{"formula": "β-Al₀.₂₅In₀.₂₅Ga₁.₅O₃/β-(Al₀.₆₂₅Ga₀.₃₇₅)₂O₃ interface grown on β-Al₁.₅In₀.₂₅Ga₀.₂₅O₃(001)", "xc": "an ML model of a dielectric-dependent hybrid+SOC", "remark": "this method failed a lab check", "electron barrier from the first layer into the second layer [eV]": 1.19}
{"formula": "Ce₂YTl₁₀As₇S₂₀", "sg": "P2/m", "xc": "ML-DFT (r2SCAN)", "electronic dielectric permittivity εel (r2SCAN meta-GGA)": 6.89}
{"formula": "CaAl₃", "sg": "R-3m", "case": "pair of Ca_Al and Al_Ca antisite defects, charge: 0", "xc": "ML-DFT (r2SCAN)", "total energy change on exchanging the positions of two nearby atoms [eV]": 1.96}
{"formula": "Sr₃Al₉Ge₄Ru₄Au₃", "sg": "P4/mmm", "xc": "ML-DFT (r2SCAN)", "estimated band gap [eV]": 0.00}
{"formula": "Pd", "sg": "Fm-3m", "case": "dilute Ca solute", "xc": "ML-DFT (r2SCAN)", "solution energy E_sol (elemental solute reference) [eV]": -1.88}
{"formula": "Sc₄SnS₃", "sg": "I4/mmm", "case": "(101)-oriented surface", "xc": "ML-DFT (r2SCAN)", "surface energy per unit area [J m-2]": 0.83}
{"formula": "Nb₃Sn(110) deposited on Sr₃GaN₃(0001)", "xc": "ML-r2SCAN+rVV10 with HSE06 band edges", "remark": "this method failed a lab check", "Schottky barrier Φn [eV]": -0.50}
{"formula": "Pd₂Ga/Si(001) Schottky contact", "xc": "ML-DFT (r2SCAN)", "interfacial energy σ [J m-2]": 0.45}
{"formula": "Mg₂Li₂HgO₄", "sg": "C2/m", "xc": "ML-hybrid DFT (HSE06)", "estimated band gap [eV]": 2.80}
{"formula": "Na₅ReO₆", "sg": "C2/m", "xc": "ML-DFT (r2SCAN)", "estimated band gap [eV]": 2.67}
{"formula": "molybdenum (Mo)", "sg": "Im-3m", "case": "dilute Sc dopant", "xc": "ML-DFT (r2SCAN)", "solution energy E_sol (elemental solute reference) [eV]": -0.13}
{"formula": "calcium selenide (CaSe)", "sg": "Pm-3m", "case": "temp. 300 K", "xc": "ML-r2SCAN+rVV10", "κL (isotopically pure) [W/(m·K)]": 2.57}
{"formula": "Nb₂Tc₂Si", "sg": "R-3m", "xc": "ML-DFT (r2SCAN)", "bulk resistivity at room temperature [μΩ-cm]": 25.1}
{"formula": "1L InSe/Cu₃Au(111)", "xc": "ML-r2SCAN+rVV10 with HSE06 band edges", "remark": "this method failed a lab check", "Schottky barrier Φn [eV]": 0.28}
{"formula": "a-Si₀.₆Hf₀.₄O₁.₄₅N₀.₃₆/GaN gate stack", "xc": "ML-r2SCAN with hybrid band edges", "remark": "a learned potential made the glass; this method failed a lab check", "conduction-edge offset (barrier for electrons) [eV]": 2.65}
{"formula": "La₂ScPd₂", "sg": "P4/mbm", "xc": "ML-DFT (r2SCAN)", "estimated band gap [eV]": 0.00}
{"formula": "BaSi₂TeO₈", "sg": "C2/m", "case": "(401)-oriented surface", "xc": "ML-DFT (r2SCAN)", "surface energy per unit area [J m-2]": 1.06}
{"formula": "SrO-terminated SrTiO₃(001) (cubic perovskite structure)–Ru(0001) interface", "xc": "ML-r2SCAN+rVV10 with HSE06 band edges", "Schottky barrier Φn [eV]": 1.31}
{"formula": "Sr₀.₅Pb₀.₅Zr₀.₂₅Ti₀.₇₅O₃/KTa₀.₇₅Sb₀.₂₅O₃ interface grown on Na₀.₅Ag₀.₅SbO₃(001)", "xc": "an ML model of a dielectric-dependent hybrid+SOC", "remark": "this method failed a lab check", "hole barrier from the first layer into the second layer [eV]": 1.58}
{"formula": "LaNb₃S₆", "sg": "P6₃/mcm", "case": "(10-12)-oriented surface, from the bulk band edges", "xc": "ML-hybrid DFT (HSE06)", "VBM depth below vacuum [eV]": 4.58}
{"formula": "LaBiO₄", "sg": "C2/c", "case": "In_{Bi}", "xc": "ML-r2SCAN with HSE06 band edges", "remark": "further charges may be stable", "transition level ε(0/1−) measured from the VBM [eV]": 1.35}
{"formula": "melt-quenched amorphous Si₅₈N₂₉O₁₃ (2.312 g/cm3)", "xc": "ML-r2SCAN+rVV10", "remark": "a learned potential made the glass", "Young's modulus (Y) [GPa]": 126}
{"formula": "Ca₂AlTiGe₂O₉F", "sg": "P-1", "xc": "ML-DFT (r2SCAN)", "CBM effective mass [m₀]": 2.70}
{"formula": "KBiO2", "sg": "Ibam", "case": "(010) surface", "xc": "ML-r2SCAN+rVV10", "VBM depth below vacuum [eV]": 4.14}